## Sc4AuC3 (space group P6_3/mmc)
ML-DFT (r2SCAN) results
density of states at the Fermi level: 0.335 per eV per atom